Estimates from a network trained on simulations (not first-principles results)

Zr0.63La0.37O0.779N0.691 glass was studied in ML-r2SCAN+rVV10 (remark: a learned potential made the glass), where its mass per unit volume equals 5.8 g/cm^3.
Within ML-DD-RSH-CAM, the point defect H_i in Y6TeO12 (space group R-3) (remark: further charges may be stable) is found to have a charge-state transition level (+/0) referenced to the VBM of 4.7 eV.
Ca3GeSe2S2 (space group Pmn2_1) was studied in ML-r2SCAN and r2SCAN+rVV10, where its static ε_r equals 26.
Sb27Ge9Te64 glass was studied in ML-r2SCAN+rVV10 (remark: a learned potential made the glass), where its Young's modulus E equals 21 GPa.
Ge0.09375Si0.90625/Si0.40625Ge0.5625Sn0.03125, (001) orientation, at the in-plane lattice constant of Si was studied in ML-HSE06 with spin–orbit coupling (remark: this method failed a lab check), where its conduction band offset (Si0.40625Ge0.5625Sn0.03125 relative to Si0.90625Ge0.09375) equals 0.2 eV.
Within ML-r2SCAN+rVV10, cubic C(110)/orthorhombic InOF(011) (remark: this method failed a lab check) is found to have a work of separation W_sep of 1.2 J/m2.
Within ML-r2SCAN, intermetallic RhCuGa2 (space group I4mm) is found to have a plasma energy ħω_p of 3.8 eV.
Al0.77Y0.23O0.93N0.38 glass was studied in ML-r2SCAN (remark: a learned potential made the glass), where its ΔE_f equals -2.7 eV/atom.